Estimates, from a fitted model

compound | ML-estimated energy gap [eV]
NaCu3AgS4 is 0.94
Lu$_{0.5}$Bi$_{0.5}$VO$_{4}$ is 2.59
CdIn$_{1.94}$Ga$_{0.06}$S$_{4}$ is 2.36
Mg$_{0.15}$Zn$_{0.85}$Se is 2.85
K$_{3}$Sb$_{0.9}$As$_{0.1}$S$_{4}$ is 2.84
TlBi$_{0.9}$Sc$_{0.1}$SeS is 0.39
CuIn$_{0.38}$Al$_{0.62}$Se$_{2}$ is 1.80
Li$_{0.2}$ZnCu$_{1.8}$SnS$_{4}$ is 1.47
Ba$_{2}$HgSe$_{8}$ is 1.66
Zn$_{0.92}$Ba$_{0.08}$TiO$_{3}$ is 3.33
Ga$_{1.2}$Al$_{0.8}$O$_{3}$ is 5.87
Li0.5Zn0.5Ge1.3Ga0.7N3 is 3.37
AlMnO$_{3}$ is 1.99
KLa4AuO8 is 2.59
Ba$_{5}$Se$_{2}$S$_{7}$ is 2.30
Nd2SiSO4 is 3.62
ErZn$_{2}$PN$_{2}$O$_{3}$ is 3.82
Cs2AgBiCl0.67I5.33 is 1.96
Na$_{3}$AlSb$_{2}$ is 1.13
Zr$_{2}$Si$_{2}$N$_{7}$ is 3.43
Ag2In0.08Al1.92GeSe6 is 2.21
CdTe$_{0.85}$Se$_{0.15}$ is 1.41
KScSe$_{2}$ is 2.43
O$_{4}$C$_{2}$BrN$_{2}$Cl is 3.28